Pt2TaSi3 (Pmc21) / ML-r²SCAN / states at Fermi level: 0.233 per eV per atom
Al2HgSiAs4 (I-4) / ML-r²SCAN / ionic permittivity: 2.76